ML-DFT-r2SCAN gives orthorhombic SrBi2O4 (Pccn, No. 56) (remark: without LO-TO splitting) a top zone-centre optical mode of 651 cm⁻¹.

ML-r2SCAN+U gives monoclinic TiTa3O9 (Cc, No. 9) (remark: without LO-TO splitting) a top zone-centre optical mode of 930 cm⁻¹.

ML-r2SCAN+rVV10 predicts that hexagonal Ho2Cu3ScO6 (P6_3/mcm, No. 193) (remark: without LO-TO splitting) has a top zone-centre optical mode of 748 cm⁻¹.

ML-DFT-r2SCAN gives monoclinic Sc27Te2Pd4Ru18 (C2, No. 5) (remark: without LO-TO splitting) a top zone-centre optical mode of 294 cm⁻¹.

ML-DFT-r2SCAN gives monoclinic ZnMgS2 (Cm, No. 8) (remark: without LO-TO splitting) a top zone-centre optical mode of 360 cm⁻¹.

ML-r2SCAN+rVV10 gives Ba2CuTeS5 (Cmc21) (remark: without LO-TO splitting) a top zone-centre optical mode of 348 cm⁻¹.

ML-DFT-HSE06 gives CoSnN2 (R-3m) (remark: without LO-TO splitting) a top zone-centre optical mode of 610 cm⁻¹.

ML-DFT-r2SCAN predicts that tetragonal magnesium borohydride (P4_2/m, No. 84) (remark: without LO-TO splitting) has a top zone-centre optical mode of 2633 cm⁻¹.